Formula	Space group	Method	Result
Ru2V7Ti7O24	P1, no. 1	ML-HSE06	electronic part of the relative permittivity (εel) 7.69
K2HgSiTe4	I-42m	ML-r2SCANh	electronic part of the relative permittivity (εel) 6.59
Cd3Ho2Cs6Te6S3	I41md, no. 109	ML-r2SCAN	r2SCAN electronic dielectric constant 4.81
MnMg6O8	Fm-3m, no. 225	ML-HSE06	electronic part of the relative permittivity (εel) 3.34
MgBa2B6O12	R-3, no. 148	ML-r2SCAN	electronic part of the relative permittivity (εel) 2.79
Mg9Hf5Ca6O25	P63/mmc, no. 194	ML-r2SCAN	r2SCAN electronic dielectric constant 3.32
MgCu2GeTe4	I-42m, no. 121	ML-r2SCAN	r2SCAN electronic dielectric constant 12.2
CuMgYP2	P21212, no. 18	ML-HSE06	electronic part of the relative permittivity (εel) 11.2